Surrogate-model predictions

With estimated r²SCAN+rVV10, we obtain for Ta2B(101) with a Rh(001) overlayer (remark: this method has passed no lab check, and failed one on pairs that react) an ideal work of separation of 5.7 J/m2.

Calculations on Imma BaAg2(112) deposited on P6322 Ni3N(10-11) with estimated r²SCAN+rVV10 yield an ideal work of separation of 2.8 J/m2.

Calculations on Fm-3m HoTe(100) deposited on P-3m1 BaMg2Sb2(0001) with estimated r²SCAN+rVV10 (remark: this method failed a lab check: work of separation) yield an ideal work of separation of 0.7 J/m2.

Calculations on Pnma SrNbO3(010) deposited on I4/mcm Mo2B(001) with estimated r²SCAN+rVV10 yield an ideal work of separation of 4.3 J/m2.

With estimated r²SCAN+rVV10, we obtain for P-421c Pd4S(001) deposited on C2/m Ta2Te3(20-1) an ideal work of separation of 1.6 J/m2.

With estimated r²SCAN+rVV10, we obtain for Ccce AuSn4(010) deposited on Fm-3m YPo(100) an ideal work of separation of 1.3 J/m2.

With estimated r²SCAN+rVV10, we obtain for P42/mnm IrO2(100) on P-3m1 BaMg2As2(0001) (remark: this method failed a lab check: work of separation) an ideal work of separation of 1.8 J/m2.

With estimated r²SCAN+rVV10, we obtain for R-3m Y2C(0001) deposited on Im-3m Ta(110) an ideal work of separation of 2.9 J/m2.

Calculations on Pnma Cs2S(100) deposited on Fd-3m Si(100) with estimated r²SCAN+rVV10 yield an ideal work of separation of 0.9 J/m2.

With estimated r²SCAN+rVV10, we obtain for F-43m TiCoSb(110) deposited on P63/mmc BN(0001) an ideal work of separation of 0.4 J/m2.

Calculations on P6/mmm YSi2(11-20) on Fm-3m Ag(110) with estimated r²SCAN+rVV10 yield an ideal work of separation of 1.6 J/m2.

With estimated r²SCAN+rVV10, we obtain for rutile-structured TiO2(110) with a La(001) overlayer (remark: this method failed a lab check: a work of adhesion's change between two substrates) an ideal work of separation of 2.4 J/m2.

Calculations on P4mm PbTiO3(100) deposited on R3m InGaZnO4(11-20) with estimated r²SCAN+rVV10 yield an ideal work of separation of 1.9 J/m2.

Calculations on Cmcm Y3Ge4(001) deposited on Cmcm ZrSi2(001) with estimated r²SCAN+rVV10 yield an ideal work of separation of 1.8 J/m2.

With estimated r²SCAN+rVV10, we obtain for B-terminated ScB2(11−21) with a La(001) overlayer (remark: this method has passed no lab check, and failed one on pairs that react) an ideal work of separation of 3.4 J/m2.

With estimated r²SCAN+rVV10, we obtain for C2/c Cu6Sn5(100) deposited on Pm-3m YB6(110) an ideal work of separation of 1.8 J/m2.